sodium silver aluminum oxide (NaAgAl2O4) (I-4); ML-r²SCANh (remark: without LO-TO splitting); top optical phonon 821 cm-1
ruthenium dioxide (110)–single-layer phosphorene interface; ML-r²SCAN+rVV10 with HSE06 band edges (remark: this method failed a lab check); electron barrier 0.35 eV
SiBCP (R3m), temperature: 300; ML-r²SCAN; mean lattice thermal conductivity with one isotope of each element at 300 K by the Boltzmann equation in r2SCAN 323 W/(m K)
Y2PdAg3 intermetallic (Pmm2); ML-r²SCAN; energy of formation -0.42 eV/atom